NbIr<sub>3</sub>/CdZnTe<sub>2</sub>(001) Schottky contact | ML-r²SCAN | interface energy: 1.4 J/m²
MgIn/AlGaAs<sub>2</sub>(110) Schottky contact | ML-r²SCAN | interface energy: 0.3 J/m²
LaSi/GaN(000-1) Schottky contact | ML-r²SCAN | interface energy: 0.4 J/m²
PdGa<sub>5</sub>/InP(100) Schottky contact | ML-r²SCAN | interface energy: 0.4 J/m²
Lu/6H-SiC(000-1) Schottky contact | ML-r²SCAN | interface energy: 0.6 J/m²
Ag<sub>3</sub>Sn/In<sub>2</sub>AsP(110) Schottky contact | ML-r²SCAN | interface energy: 0.6 J/m²
NbIr/CdS(0001) Schottky contact | ML-r²SCAN | interface energy: 0.5 J/m²
PdTe on InGaAs2(001) | ML-r²SCAN | interface energy: 0.6 J/m²
ScAg<sub>4</sub>/InGaP<sub>2</sub>(110) Schottky contact | ML-r²SCAN | interface energy: 0.2 J/m²
YCu<sub>2</sub>/GaP(110) Schottky contact | ML-r²SCAN | interface energy: -0.8 J/m²
MgAg/6H-SiC(0001) Schottky contact | ML-r²SCAN | interface energy: 1.8 J/m²
Ti<sub>3</sub>Cu<sub>4</sub>/GaN(0001) Schottky contact | ML-r²SCAN | interface energy: -0.3 J/m²
Mo<sub>3</sub>S<sub>4</sub>/SiGe(110) Schottky contact | ML-r²SCAN | interface energy: 0.8 J/m²
PtCoO<sub>2</sub>/Si(100) Schottky contact, with H segregation | ML-r²SCAN | interface energy: -4.5 J/m²
PdGe/β-Ga<sub>2</sub>O<sub>3</sub>(001) Schottky contact | ML-r²SCAN | interface energy: 1.5 J/m²
CuS<sub>2</sub>/AlGaN<sub>2</sub>(10-10) Schottky contact | ML-r²SCAN | interface energy: 1.2 J/m²
Zr3In on AlN(000-1) | ML-r²SCAN | interface energy: 1.0 J/m²
MgRh on GaP(001) | ML-r²SCAN | interface energy: 0.1 J/m²
Be<sub>5</sub>Au/AlGaN<sub>2</sub>(0001) Schottky contact | ML-r²SCAN | interface energy: -0.8 J/m²
PdTe2 on 3C-SiC(001) | ML-r²SCAN | interface energy: 1.3 J/m²
MgEr/Cd<sub>2</sub>SeTe(110) Schottky contact | ML-r²SCAN | interface energy: -1.6 J/m²
VPt<sub>2</sub>/GaAs(110) Schottky contact | ML-r²SCAN | interface energy: 0.8 J/m²
V3Rh on AlGaN2(10-10) | ML-r²SCAN | interface energy: 1.7 J/m²
Pt<sub>5</sub>Ga<sub>3</sub>/GaP(110) Schottky contact | ML-r²SCAN | interface energy: 0.6 J/m²
ZrRh<sub>3</sub>/GaP(100) Schottky contact | ML-r²SCAN | interface energy: -0.2 J/m²
Sc<sub>3</sub>In/InP(100) Schottky contact | ML-r²SCAN | interface energy: -1.7 J/m²
ScCu on Ga2AsSb(110) | ML-r²SCAN | interface energy: -0.9 J/m²
Pd3Sn on β-Ga2O3(001) | ML-r²SCAN | interface energy: 1.7 J/m²
WRh3 on InGaP2(110) | ML-r²SCAN | interface energy: 0.3 J/m²
Zr<sub>3</sub>Cu<sub>4</sub>Si<sub>2</sub>/β-Ga<sub>2</sub>O<sub>3</sub>(-201) Schottky contact | ML-r²SCAN | interface energy: -2.6 J/m²
Os/6H-SiC(0001) Schottky contact | ML-r²SCAN | interface energy: 2.0 J/m²
NiGa/ZnO(10-10) Schottky contact | ML-r²SCAN | interface energy: 1.1 J/m²